Estimated by a model fitted to DFT

Compound	Symmetry	System	Theory	Result
zinc-blende GaP	-	Ti_Ga-Fe_i pair	ML-HSE06	fixed-charge binding energy (q = -1) 0.41 eV
silicon	-	complex of Zr in place of one Si atom and a Cl interstitial	ML-estimated HSE06	binding energy (positive if they attract) (Zr_Si(0) + Cl_i(0) → Zr_Si–Cl_i(0)) 0.47 eV
germanium	-	iron interstitial beside titanium replacing a germanium atom	ML-estimated HSE06	pair binding energy (Ti_Ge(0) + Fe_i(+1) → Ti_Ge–Fe_i(+1)) 0.3 eV
α-quartz SiO2	-	Re atom occupying a Si site next to a vacancy on the O site	ML-predicted HSE06	complex binding energy, Re_Si(0) + v_O(0) → Re_Si–v_O(0) 1.27 eV
polar orthorhombic HfO2	-	P on O's site next to Y on Hf's site	ML-predicted HSE06	fixed-charge binding energy (q = +2) 0.73 eV
zinc-blende CdTe	-	complex of antimony in place of one cadmium atom and interstitial iron	ML-estimated HSE06	neutral complex dissociation energy 0.19 eV
orthorhombic Si2N2O	-	Cl on O's site next to O on N's site	ML-predicted HSE06	pair binding energy for a Fermi level at mid-gap -0.58 eV
tetragonal SrTiO3	I4/mcm	Li on Ti's site next to interstitial H	estimated HSE06	binding energy (positive if they attract) (Li_Ti(-1) + H_i(+1) → Li_Ti–H_i(0)) 0.39 eV
Hf0.5Zr0.5O2 in hafnia's polar orthorhombic form, with Hf and Zr in alternate (001) planes	-	Mg on Hf's site next to interstitial O	ML-HSE06	binding energy (positive if they attract) (Fermi level at the host's own trapped hole's level) 0.55 eV
θ-Al2O3	-	vacancy of O next to interstitial Cr	estimated HSE06	binding energy with the Fermi level at the valence band's top -2.23 eV
4H-SiC	P63mc	Ti substituting for C beside As in place of one Si atom	ML-HSE06	neutral binding energy 1.35 eV
zinc-blende GaAs	-	Ga at an interstitial site and Sr at a site normally held by Ga on neighbouring sites	ML-estimated HSE06	fixed-charge binding energy for Sr_Ga(-1) + Ga_i(+1) → Sr_Ga–Ga_i(0) 0.64 eV
wurtzite AlN	-	1NN complex of Cd on the Al sublattice with a single P atom replacing N	ML-predicted HSE06	E_B (neutral) 1.1 eV
bixbyite Y2O3	-	titanium atom occupying an yttrium site beside substitutional tin on the yttrium sublattice	surrogate HSE06	binding energy (attraction positive) for Sn_Y(+1) + Ti_Y(+1) → Sn_Y–Ti_Y(+2) 0.12 eV
bixbyite In2O3	Ia-3	B_In substitution next to substitutional N on the O sublattice	surrogate HSE06	stabilization energy of the pair in B_In(0) + N_O(-1) → B_In–N_O(-1) 0.28 eV
α-GaN	-	nearest-neighbor pair of an extra, interstitial carbon atom and substitutional zinc on the gallium sublattice	ML-HSE06	charge-neutral pair binding energy 2.7 eV
c-BN	-	single O atom replacing N immediately neighbouring Ga at a site normally held by B	ML-estimated HSE06	energy released by the reaction Ga_B(0) + O_N(0) → Ga_B–O_N(0) 1.76 eV
beta-Ga2O3	C2/m	C_O-Fe_Ga complex	estimated HSE06	pair binding energy for a Fermi level at the conduction band's bottom -0.47 eV
rhombohedral LaAlO3	-	arsenic substituting for aluminum paired with substitutional tin on the lanthanum sublattice	ML-estimated HSE06	defect-pair binding energy for As_Al(0) + Sn_La(-1) → As_Al–Sn_La(-1) 0.34 eV
zinc-blende BAs	-	F_i defect immediately neighbouring a single Na atom replacing B	surrogate HSE06	neutral complex dissociation energy 1.87 eV
hexagonal La2O3	-	Ti occupying one La site directly beside one Ga atom in place of a host La atom	ML-estimated HSE06	equilibrium binding energy at the conduction band's bottom 0.2 eV
zinc-blende InP	-	B atom occupying an In site paired with Si at a P site	ML-predicted HSE06	pair binding energy for a Fermi level at the conduction band's bottom 0.3 eV
SiGe, ordered as zinc blende (the real alloy is random)	-	Li_i-Mn_i complex	estimated HSE06	binding energy of the neutral pair 0.4 eV
diamond	-	Mg_C-Li_i complex	ML-predicted HSE06	complex binding energy, Mg_C(-1) + Li_i(+1) → Mg_C–Li_i(0) 3.44 eV
bulk 2H-MoS2	-	Na_Mo-Re_Mo complex	ML-predicted HSE06	binding energy (positive if they attract) (Na_Mo(-3) + Re_Mo(+1) → Na_Mo–Re_Mo(-2)) 1.34 eV
rutile GeO2	-	In on Ge's site next to Sb on Ge's site	ML-predicted HSE06	binding energy with the Fermi level at mid-gap 0.41 eV
wurtzite ZnO	P63mc	As-on-O substitution immediately neighbouring Sn on the Zn sublattice	ML-HSE06	binding energy of the +2 complex 0.49 eV
β-Si3N4	-	Ti_Si-Ti_Si complex	ML-estimated HSE06	binding energy (positive if they attract) (between neutral defects) 0.09 eV
In0.5Ga0.5As, with In and Ga in alternate (001) planes (the real alloy is mostly random)	-	Te_As substitution beside B replacing a Ga atom	ML-estimated HSE06	binding energy (attraction positive) for B_Ga(0) + Te_As(+1) → B_Ga–Te_As(+1) 0 eV
rock-salt MgO	-	Li on Mg's site next to Te on O's site	estimated HSE06	binding energy (positive if they attract) (Li_Mg(-1) + Te_O(+2) → Li_Mg–Te_O(+1)) 1.97 eV
monoclinic ZrO2	P21/c	nearest-neighbor pair of Zn at a Zr site and W substituting for Zr	ML-HSE06	neutral complex dissociation energy 5.21 eV
InGaZnO4	P2/m	F_O substitutional defect adjacent to substitutional P on the O site, an ordered alloy	ML-estimated HSE06	stabilization energy of the pair in F_O(+1) + P_O(+5) → F_O–P_O(+6) -1.65 eV